Machine-learning estimates, not calculations

At the ML-r2SCAN+rVV10 level, the TiAl3(112) [I4/mmm]/Zr9S2(101) [I41/amd] interface shows a work of separation of 2.84 J/m².
According to ML-r2SCAN+rVV10, the LuS(100) [Fm-3m]/Lu2O3(100) [Ia-3] interface (remark: this method failed a lab check: work of separation) has a work of separation of 1.26 J/m².
At the ML-r2SCAN+rVV10 level, the HfN(100) [Fm-3m]/ZnF2(100) [P42/mnm] interface (remark: this method failed a lab check: work of separation) shows a work of separation of 2.47 J/m².
According to ML-r2SCAN+rVV10, the MnGa(001) [P4/mmm]/InN(11-20) [P63mc] interface (remark: this method failed a lab check: work of separation) has a work of separation of 2.68 J/m².
According to ML-r2SCAN+rVV10, Pm-3m RuAl(110) on R-3c Ti2O3(01-12) has a work of separation of 2.54 J/m².
According to ML-r2SCAN+rVV10, the Ru(10-11) [P63/mmc]/Nb(110) [Im-3m] interface has a work of separation of 5.68 J/m².
At the ML-r2SCAN+rVV10 level, the VTc(111) [Pm-3m]/KBrO3(11-20) [R3m] interface (remark: this method failed a lab check: work of separation) shows a work of separation of 5.33 J/m².
According to ML-r2SCAN+rVV10, the LuS(100) [Fm-3m]/TmAu(110) [Pm-3m] interface has a work of separation of 1.58 J/m².
According to ML-r2SCAN+rVV10, the TiAl(101) [P4/mmm]/Ag(100) [Fm-3m] interface has a work of separation of 2.63 J/m².
At the ML-r2SCAN+rVV10 level, the MnTiO3(01-12) [R-3]/AlGa3N4(010) [Cm] [wurtzite (11-20)] interface shows a work of separation of 2.64 J/m².
According to ML-r2SCAN+rVV10, the InP(110) [F-43m]/CsH(100) [Fm-3m] interface has a work of separation of 0.58 J/m².
At the ML-r2SCAN+rVV10 level, the interface between Y(0001) and fluorite-structured NiSi2(110) (remark: this method has passed no lab check, and failed one on pairs that react) shows a work of separation of 3.23 J/m².